Machine-learning estimates, not calculations

[ML-predicted r2SCAN+rVV10] Im-3m Li(111) on Pmc21 ScAlN2(100) [wurtzite (11-20)] (remark: this method failed a lab check: work of separation): work of separation (WoS) = 1.61 J m-2